ML estimates for real and hypothetical materials

| Compound | Space group | System | Method | Remark | Result |
|---|---|---|---|---|---|
| In<sub>0.5</sub>Al<sub>0.375</sub>Ga<sub>0.125</sub>As<sub>0.125</sub>P<sub>0.875</sub>–Ga<sub>0.4375</sub>Al<sub>0.5625</sub>As heterointerface, pseudomorphic on In<sub>0.375</sub>Ga<sub>0.625</sub>As(001) | - | - | ML-HSE06+SOC | this method failed a lab check | valence band step from the second layer to the first layer -0.31 eV |
| Rb<sub>3</sub>Sr<sub>4</sub>(N<sub>3</sub>)<sub>3</sub>F<sub>8</sub> | #12 | - | ML-r2SCANh | - | high-frequency dielectric constant 2.20 |
| AgCdCl3 | Pnma | interstitial Cl | ML-HSE06 | further charges may be stable | (+/0) level relative to the valence band maximum 1.18 eV |
| Ti<sub>2</sub>Cu<sub>2</sub>Zn | #139 | - | ML-r2SCAN | - | unscreened plasma frequency 4.14 eV |
| ScTi<sub>4</sub>Co<sub>5</sub> | #87 | neutral Co vacancy defect (v<sub>Co</sub>), Co-rich | ML-r2SCAN | - | formation energy 1.80 eV |
| CaHgF4 | I4/mcm | - | ML-r2SCAN | without LO-TO splitting | maximum zone-center phonon frequency (no LO-TO splitting) 414 cm-1 |
| CeTaNbCo<sub>2</sub>RuO<sub>10</sub> | #148 | - | ML-r2SCAN+U+rVV10 | - | modulus of rigidity 71 GPa |
| CaYFeSnO6 | I-43m | - | ML-r2SCAN+U and HSE06 | - | high-frequency dielectric constant 4.13 |